Values estimated by a neural network for known or invented materials (not calculations).

tetragonal Hf4 Nb1 Rh3 in #139 / ML-r2SCAN / reflectance at 450 nm: 47.4 %